Predictions of a model fitted to DFT for known or invented materials (not first-principles results)

With ML-r2SCAN meta-GGA, we obtain for K<sub>2</sub>O<sub>3</sub>SW (C2/m) an electronic part of the relative permittivity at the r²SCAN level of 2.87.

Calculations on Co2HfWO8 (Cmmm) with ML-r²SCAN+U and HSE06 yield an electronic dielectric constant of 5.82.

With ML-HSE06 hybrid DFT, we obtain for BaF<sub>3</sub>LaO (P4/nmm) an electronic dielectric constant of 2.75.

Calculations on B<sub>2</sub>CaHfO<sub>6</sub> (R-3c) with ML-r2SCAN meta-GGA yield an electronic dielectric constant of 3.18.

Calculations on ScAl3Se6 (P-31c) with ML-r2SCAN meta-GGA yield an electronic part of the relative permittivity at the r²SCAN level of 5.33.

Calculations on CuMg(SO$_4$)$_2$ (P2$_1$/c) with ML-r²SCAN and HSE06 yield an electronic dielectric constant of 2.72.

Calculations on Al4GeAs2Se (P-42m) with ML-HSE06, on the structure from r²SCAN+rVV10 yield a HSE06 electronic dielectric constant of 8.4.

Calculations on CsNa<sub>2</sub>Br<sub>3</sub>·2H<sub>2</sub>O (C2/c) with ML-HSE06 hybrid DFT yield an electronic dielectric constant of 2.57.